| compound | method | remark | work per unit area to separate the interface into two free surfaces [J/m^2] |
|---|---|---|---|
| hexagonal Ti(0001) on hexagonal LaBr₃(101̄0) | ML-r2SCAN+rVV10 | this method failed a lab check | 0.93 |
| tetragonal CoSn₂(101) on orthorhombic Ag₂O₃(010) | ML-r2SCAN+rVV10 | this method failed a lab check | 4.65 |
| cubic PbS(100) on cubic TbNiSb(110) | ML-r2SCAN+rVV10 | this method failed a lab check | 1.25 |
| cubic CaS(100) on bcc W(110) | ML-r2SCAN+rVV10 | this method failed a lab check | 1.45 |